| Crystal | Symmetry | Method | Formation energy from the elements [eV/atom] |
|---|---|---|---|
| POF | Pna21 | ML-r2SCAN+rVV10 | -2.06 |